Surrogate-model predictions

Crystal; Symmetry; System; Theory; Remark; Result
monoclinic hafnia; P2_1/c; defect pair of a vanadium interstitial defect and a vacant hafnium site; surrogate HSE06; shallow levels aren't counted; charge-state transition level (1+/2+) referenced to the VBM 0.92 eV
4H-SiC; P63mc; Pd on C's site next to a vacancy of C; estimated HSE06; shallow levels aren't counted; charge-state transition level (2-/1-) referenced to the VBM 2.68 eV
m-zirconium dioxide; -; Na_i-Cu_Zr associate; ML-HSE06; shallow levels aren't counted; charge-state transition level (1+/2+) referenced to the VBM 0.24 eV
theta-aluminum oxide; -; Zr_Al-P_O associate; ML-predicted HSE06; shallow levels aren't counted; charge-state transition level (1+/2+) referenced to the VBM 1.94 eV